These calculated values have been blurred a little, so none is exact

approximate r2SCAN predicts that migration of the Fe interstitial in 4H-SiC (net charge 0, unpaired electrons: 2) has a migration energy in the (0 0 1) plane of 2.02 eV.